# Estimates from a network trained on simulations (not first-principles results)

Task: estimate the ML-RPBE result for a (110)-oriented surface of tetragonal WNiPt₁₄ (P4/mmm).
Answer: OH adsorption energy (RPBE) 0.2 eV

Q: What does ML-DFT-r2SCAN give for KScCr2O8 (C2/m)?
A: The effective hole mass is 3 m_e.

Q: What does ML-r2SCAN+rVV10 give for LiHg2Br5 (P63/mmc)?
A: The low-frequency dielectric constant is 14.

Q: What does ML-DFT-r2SCAN give for TaSi2 on InGaP2(001)?
A: The interfacial energy γ is 1.3 J m⁻².